Estimated by a model fitted to DFT

At the estimated HSE06 level, a complex of substitutional Sc on the Hf site and substitutional Ni on the Hf site at nearest-neighbour separation in monoclinic HfO2 (remark: shallow levels aren't counted) shows an energy of the -1/-2 transition below the conduction band bottom of 3.9 eV.
At the ML-HSE06 level, one O atom in an interstitial position directly beside the La_Al substitutional defect in θ-Al2O3 in C2/m (remark: shallow levels aren't counted) shows a transition level below conduction band (0/-2) of 3.17 eV.
At the ML-predicted HSE06 level, a complex of Lu occupying one Zr site and N on the O sublattice at nearest-neighbour separation in monoclinic ZrO2 (remark: shallow levels aren't counted) shows a ε(+3/+1) measured down from the conduction band edge of 3.51 eV.